Estimated by a model fitted to DFT

Calculations on a tetragonal Zr₅Te₄(100)/cubic K₂O(110) stack with ML-r2SCAN+rVV10 (remark: this method failed a lab check: work of separation) yield a work of separation of 0.93 J/m².
With ML-r2SCAN+rVV10, we obtain for Pm-3m Ba3SnO(110) on Cmcm ZrGe2(010) a work of separation of 1.35 J/m².
Calculations on Pm-3m Sc3InN(100) on Fm-3m Co2FeGa(100) with ML-r2SCAN+rVV10 yield a work of separation of 3.64 J/m².
Calculations on P213 CoSi(110) on Pm-3m PrHg(110) with ML-r2SCAN+rVV10 yield a work of separation of 2.44 J/m².
Calculations on a CsCl-type NdHg(110)/tetragonal Cu₂HgGeS₄(110) stack with ML-r2SCAN+rVV10 (remark: this method failed a lab check: work of separation) yield a work of separation of 2.27 J/m².
With ML-r2SCAN+rVV10, we obtain for Pnma Pd3B(001) on P-3m1 HfS2(0001) (remark: this method failed a lab check: work of separation) a work of separation of 0.85 J/m².
Calculations on a cubic Mo₃Ge(110)/orthorhombic TiSi(001) stack with ML-r2SCAN+rVV10 yield a work of separation of 4.05 J/m².
With ML-r2SCAN+rVV10, we obtain for a tetragonal NbTe₄(111)/fcc Pd(111) stack a work of separation of 2.14 J/m².
With ML-r2SCAN+rVV10, we obtain for a cubic HfO₂(111)/rhombohedral B₆P(0001) stack a work of separation of 2.18 J/m².
With ML-r2SCAN+rVV10, we obtain for a cubic LaPt₂(100)/oP₁₀-CrB₄(101) stack a work of separation of 3.09 J/m².
Calculations on a monoclinic NbAs₂(201̄)/1T'-MoTe₂(001) stack with ML-r2SCAN+rVV10 yield a work of separation of 0.53 J/m².
With ML-r2SCAN+rVV10, we obtain for a C15 MgCu₂(110)/P-AuBr(001) stack (remark: this method failed a lab check: work of separation) a work of separation of 0.8 J/m².
With ML-r2SCAN+rVV10, we obtain for Im-3m Na(111) on F-43m BeSe(110) (remark: this method failed a lab check: work of separation) a work of separation of 0.56 J/m².
With ML-r2SCAN+rVV10, we obtain for a rhombohedral MoS₂(0001)/α-BiNbO₄(010) stack a work of separation of 0.26 J/m².
Calculations on a cubic LaRu₂(110)/fcc Pt(100) stack with ML-r2SCAN+rVV10 yield a work of separation of 4.5 J/m².
Calculations on an orthorhombic CoB(001)/trigonal Ti₆O(0001) stack with ML-r2SCAN+rVV10 yield a work of separation of 6.4 J/m².
Calculations on Y(0001) on V-ended V3Si(001) (A15 structure) with ML-r2SCAN+rVV10 (remark: this method has passed no lab check, and failed one on pairs that react) yield a work of separation of 3.06 J/m².
Calculations on a CrB-type NiB(110)/tetragonal TiAl(110) stack with ML-r2SCAN+rVV10 yield a work of separation of 4.23 J/m².
With ML-r2SCAN+rVV10, we obtain for a film of Sc(0001) on TiSi₂(111) (C54 structure) (remark: this method has passed no lab check, and failed one on pairs that react) a work of separation of 3.33 J/m².
With ML-r2SCAN+rVV10, we obtain for Pm-3n Nb3Au(100) on Im-3m K(100) a work of separation of 1.24 J/m².
With ML-r2SCAN+rVV10, we obtain for a bcc Ta(110)/L10 MnPt(101) stack a work of separation of 4.42 J/m².
With ML-r2SCAN+rVV10, we obtain for Pna21 MgGeN2(010) on I4/mcm AgAuF4(100) a work of separation of 1.84 J/m².
With ML-r2SCAN+rVV10, we obtain for a hcp Lu(101̄0)/L21 Co₂MnAl(100) stack a work of separation of 3.85 J/m².
Calculations on a monoclinic Hf₂Te(100)/trigonal SiO₂(101̄0) stack with ML-r2SCAN+rVV10 (remark: this method failed a lab check: work of separation) yield a work of separation of 2.22 J/m².
Calculations on a rhombohedral PdCoO₂(011̄2)/antifluorite Ir₂P(111) stack with ML-r2SCAN+rVV10 yield a work of separation of 2.15 J/m².
With ML-r2SCAN+rVV10, we obtain for I-42d ZnSnAs2(110) on Cc Cu2SiS3(010) a work of separation of 0.49 J/m².
With ML-r2SCAN+rVV10, we obtain for a rhombohedral BaSiF₆(101̄0)/cubic CaO(100) stack a work of separation of 0.37 J/m².
Calculations on I4/m Zr5Te4(100) on P21/c Pt5Se4(001) with ML-r2SCAN+rVV10 yield a work of separation of 0.94 J/m².
Calculations on a tetragonal ScVO₄(110)/trirutile MgTa₂O₆(100) stack with ML-r2SCAN+rVV10 yield a work of separation of 2 J/m².
With ML-r2SCAN+rVV10, we obtain for a hexagonal MoS₂(0001)/orthorhombic ThS₂(001) stack a work of separation of 0.4 J/m².
Calculations on Pm-3n Cr3Si(110) on Fd-3m NdPt2(110) with ML-r2SCAN+rVV10 yield a work of separation of 4.21 J/m².
Calculations on a film of TiAl(101) on LaGaO₃(010) (orthorhombic perovskite type) with ML-r2SCAN+rVV10 (remark: this method failed a lab check: a work of adhesion's change between two substrates) yield a work of separation of 2.86 J/m².